Estimated by a model fitted to DFT

formula; space group; system; theory; binding energy E_b for Lu(Hf)^0 + Ti(Hf)^+ → (Lu(Hf)-Ti(Hf))^+ (positive means attraction) [eV]
orthorhombic HfO2; Pca21; Lu incorporated on the Hf sublattice neighboring Ti incorporated on the Hf sublattice; ML-HSE06 hybrid DFT; 0.31